Values estimated by a neural network.

Task: estimate the ML-r²SCAN result for Be7Ir8MgP8S8(111) surface in P1.
Answer: surface energy 1.22 J m-2

Task: estimate the ML-r²SCAN result for Cu2O4SnZn(11-1) surface in C2/c.
Answer: surface energy 0.82 J m-2

Task: estimate the ML-r²SCAN result for the (113) surface of TiNbZrZnGa4 in P4/mmm.
Answer: surface energy 1.74 J m-2

Task: estimate the ML-r²SCAN result for the (0001) surface of Y2Au7Al12 in P-3.
Answer: surface energy 1.21 J m-2

Task: estimate the ML-r²SCAN result for Au3BaGaS4(210) surface in P212121.
Answer: surface energy 0.37 J m-2

Task: estimate the ML-r2SCAN+rVV10 result for F6O6Ra6W(0001) surface in R-3.
Answer: surface energy 0.45 J m-2

Q: What does ML-r²SCAN give for MnPt4Zn3(114) surface in I4/mmm?
A: The surface energy is 1.58 J m-2.

Task: estimate the ML-r²SCAN result for SrTb3(21-30) surface in P63/mmc.
Answer: surface energy 0.76 J m-2

Task: estimate the ML-r2SCAN+rVV10 result for the (10-13) face of ZnSe (zinc(II) selenide) in P-3m1.
Answer: surface energy 0.39 J m-2

Task: estimate the ML-r²SCAN result for S4Tb2Zn(101) surface in Pnma.
Answer: surface energy 0.73 J m-2

Q: What does ML-r²SCAN give for Cr8Cu3NiS16(11-26) surface in R3m?
A: The surface energy is 0.84 J m-2.

Task: estimate the ML-r²SCAN result for ordered Mg0.5Cd0.5Li(331) surface in Fm-3m.
Answer: surface energy 0.73 J m-2

Task: estimate the ML-r²SCAN result for Dy3S(110) surface in Cmcm.
Answer: surface energy 1.08 J m-2

Q: What does ML-r²SCAN give for Au2BaIn3(11-21) surface in P6/mmm?
A: The surface energy is 0.54 J m-2.

Q: What does ML-r²SCAN give for the (100) face of NaBr (sodium bromide) in Fm-3m?
A: The surface energy is 0.18 J m-2.

Q: What does ML-r²SCAN give for O4Rh2Tl(001) surface in Pmmn?
A: The surface energy is 0.16 J m-2.

Task: estimate the ML-r2SCAN+rVV10 result for Al2As3GaS15Zn6(10-10) surface in P31m.
Answer: surface energy 0.55 J m-2

Q: What does ML-r2SCAN+rVV10 give for GeMnZr(001) surface in I4/mmm?
A: The surface energy is 1.88 J m-2.

Q: What does ML-r²SCAN give for K5P3Sn(112) surface in P21/c?
A: The surface energy is 0.31 J m-2.

Q: What does ML-r²SCAN give for BiInO8V2(0001) surface in P-3m1?
A: The surface energy is 0.50 J m-2.

Task: estimate the ML-r2SCAN+rVV10 result for CuPSe2(111) surface in Pbcn.
Answer: surface energy 0.31 J m-2

Task: estimate the ML-r2SCAN+D4 result for AgNbO8P2(10-1) surface in C2/m.
Answer: surface energy 0.60 J m-2

Task: estimate the ML-r2SCAN+rVV10 result for the (102) surface of CdSiSb2 in P-4m2.
Answer: surface energy 0.52 J m-2

Task: estimate the ML-r²SCAN result for Co3Cu2(01-12) surface in R-3m.
Answer: surface energy 2.09 J m-2